Estimated by a model fitted to DFT

When the Re–Y complex (Re_Hf–Y_Hf) in monoclinic hafnium dioxide (P2_1/c) is calculated with estimated HSE, the binding energy (positive if they attract) (Re_Hf(-1) + Y_Hf(-1) → Re_Hf–Y_Hf(-2)) is -0.11 eV.
We ran ML-predicted HSE on the Al–Pt complex (Al_Si–Pt_Si) in 4H-carborundum and found that its binding energy (positive if they attract) (Al_Si(0) + Pt_Si(+1) → Al_Si–Pt_Si(+1)) is 0.67 eV.
When the C–Sr complex (C_Ga–Sr_Ga) in hexagonal gallium(III) nitride is calculated with surrogate HSE, the binding energy (positive if they attract) (C_Ga(+1) + Sr_Ga(-1) → C_Ga–Sr_Ga(0)) is 1.35 eV.